Estimated by a model fitted to DFT

compound  method  remark  work of separation [J/m²]
P4/mmm CoPt(100) on Pm-3m TaIr3(100)  ML-r2SCAN+rVV10  -  5.69
Hf2Te (001) [C2/m]/Nb3Sn (100) [Pm-3n]  ML-r2SCAN+rVV10  -  1.91
Ti2O (10-10) [P-3m1]/TaB (010) [Cmcm]  ML-r2SCAN+rVV10  -  5.32
Ho2O3 (110) [Ia-3]/In2O3 (110) [Ia-3]  ML-r2SCAN+rVV10  -  2.96
P63/mmc Tc(0001) on Pbcn Mo2C(010)  ML-r2SCAN+rVV10  -  5.15
Os (0001)/KBr (110) interface  ML-r2SCAN+rVV10  this method failed a lab check: a work of adhesion's change between two substrates  0.54
TaSi2 (0001) [P6422]/LaH2 (111) [Fm-3m]  ML-r2SCAN+rVV10  -  2.31
Mg(0001) on Nb2O5(111) (B-type pentoxide structure)  ML-r2SCAN+rVV10  this method failed a lab check: a work of adhesion's change between two substrates  1.47
P6222 NbSi2(0001) on Pm-3m ScPd3(111)  ML-r2SCAN+rVV10  -  3.81
PtSn (10-11) [P63/mmc]/Nb3Al2C (110) [P4132]  ML-r2SCAN+rVV10  -  3.64
Ta3AlC2 (0001) [P63/mmc]/KYS2 (0001) [R-3m]  ML-r2SCAN+rVV10  this method failed a lab check: work of separation  0.44
ThN (100) [Fm-3m]/ScPt3 (100) [Pm-3m]  ML-r2SCAN+rVV10  -  3.77